A fitted model's guesses for known or invented materials.

| Compound | Symmetry | Case | Method | Remark | (0/−1) level relative to the valence band maximum [eV] |
|---|---|---|---|---|---|
| monoclinic IrP2 | P21/c | S at the P position | ML-HSE06 hybrid DFT | further charges may be stable | 1.26 |